Compound & Symmetry & Case & Method & Remark & Result \\
\hline
hexagonal Zn2Mg22Y7P23 & P63/m, No. 176 & - & ML-DFT-r2SCAN & - & rigidity modulus 42.2 GPa \\
Hg0.25Zn0.75Se0.625Te0.375/In0.0625Al0.1875Ga0.75As0.5P0.5 heterojunction (substrate: In0.75Ga0.25As(110)) & - & - & ML-HSE06 + spin-orbit coupling & this method failed a lab check & electron barrier from Hg0.25Zn0.75Se0.625Te0.375 into In0.0625Al0.1875Ga0.75As0.5P0.5 0.01 eV \\
Na2CoSe2O6(H2O)2 (2L) & - & - & ML-r2SCAN+rVV10 & this method failed a lab check & interlayer separation energy 0.415 J/m² \\
Ac2ScInO6 & Imma & - & ML-r2SCAN+rVV10 & - & me* 0.45 mₑ \\
orthorhombic Bi2In2Sc5 & Cmce, No. 64 & (100) facet & ML-DFT-r2SCAN & - & WF 4.34 eV \\
KCaAs & P63mc & - & ML-DFT-r2SCAN & - & bulk modulus K 26.7 GPa \\
bcc columbium & - & lanthanum dissolved at low concentration & ML-DFT-r2SCAN & - & solution energy E_sol (elemental solute reference) 2.02 eV \\
V3Ir on amorphous ZrO2 & - & - & ML-DFT-r2SCAN & a learned potential made the glass & work of separation W_sep without relaxation 3.48 J/m² \\
Al(NH3)2Cl3 & C2/m & - & ML-r2SCAN+rVV10 & - & estimated E_gap 5.28 eV \\
amorphous Ga75Nb25 oxide & - & - & ML-DFT-r2SCAN & a learned potential made the glass & static relative permittivity 13.3 \\
BaCu3O4 & Cmmm & - & ML-DFT-HSE06 & - & high-frequency dielectric constant ε∞ 4.44 \\
orthorhombic Bi2TeO5(100) deposited on rhombohedral sodium lutetium sulfide (10-11) & - & - & ML-r2SCAN+rVV10 & this method failed a lab check & work of interfacial separation 0.64 J/m² \\
monoclinic Ba2KCs2BP5 & P21/c, No. 14 & copper substitutional on potassium, under the most favorable growth conditions for the defect & ML-r2SCAN with HSE06 band edges & further charges may be stable & formation energy with the Fermi level at midgap 1.00 eV \\
hexagonal W4VC5 & P63/mmc, No. 194 & - & ML-DFT-r2SCAN & - & Drude plasma energy ħΩ_p 3.50 eV \\
VPd6Au2 & Fmmm & - & ML-DFT-r2SCAN & - & bulk modulus K 175 GPa \\
amorphous Zr67La33 oxide & - & - & ML-DFT-r2SCAN & a learned potential made the glass & static relative permittivity 24.5 \\
ZnCd2Hg3Te3S3 & Pnma & (001) surface & ML-r2SCAN+rVV10 & - & IP 5.54 eV \\
tetragonal RuCrVNb & P4mm, No. 99 & (001) facet & ML-r2SCAN+rVV10 & - & WF 3.73 eV \\
monoclinic Sr4GeN4 & P21/c, No. 14 & - & ML-DD-r2SCANH with spin-orbit coupling & - & estimated E_gap 2.31 eV \\
amorphous SiO2/HfO2 interface modified by an oxide layer of 75 at.% Pm and 25 at.% La on a cation basis & - & - & ML-DFT-r2SCAN & a learned potential made the glass; this method failed a lab check; the HfO2 is largely crystalline & shift in threshold voltage -0.580 V \\
Aea2 Si2CN4(100) on R-3m NaErS2(10-14) & - & - & ML-r2SCAN+rVV10 with HSE06 band edges & 4f levels left out & hole barrier from Si2CN4 into NaErS2 -0.77 eV \\
Ta4MoS10 & Cm & - & ML-DFT-r2SCAN & - & ρ(300 K) 113 μΩ cm \\
TiSi7 & P4/mmm & (112) surface & ML-DFT-r2SCAN & - & WF 4.61 eV \\
a-Zr-H (19 at.% H, balance Zr, ρ = 2.596 g/cm³) & - & - & ML-r2SCAN+rVV10 & a learned potential made the glass & energy of formation ΔEf 0.00 eV/atom \\